Mg6Sn3Te6P22 (Pbam), at 300 K by ML-r2SCAN+rVV10 -> frequency below which heat is carried (50%) 36.9 cm-1
monoclinic Ca3C2SnN6 (C2/m, monoclinic), at a temperature of 300 K by ML-DFT-r2SCAN -> frequency below which heat is carried (50%) 78.2 cm-1
AgCrZrO6 (P42nm), at 300 K by ML-r2SCAN+U -> frequency below which heat is carried (50%) 65.2 cm-1
Ni2NaF6 (P-1), at 300 K by ML-DFT-r2SCAN -> frequency below which heat is carried (50%) 65.9 cm-1
triclinic ZnK2SeO3 (P1, triclinic), at a temperature of 300 K by ML-DFT-r2SCAN -> frequency below which heat is carried (50%) 36.9 cm-1
orthorhombic MgAl2SiP4 (Pmn2_1, orthorhombic), at a temperature of 300 K by ML-r2SCAN+rVV10 -> frequency below which heat is carried (50%) 72.0 cm-1
monoclinic SnSb2Te4 (C2, monoclinic), at a temperature of 300 K by ML-r2SCAN+rVV10 -> frequency below which heat is carried (50%) 28.3 cm-1
trigonal PmScSiSe3S2 (P-31m, trigonal), at a temperature of 300 K by ML-r2SCAN+rVV10 -> frequency below which heat is carried (50%) 37.7 cm-1